Sc2TiC3 in I4/mmm / ML-r2SCAN / second-order elastic constant C66 155.8 GPa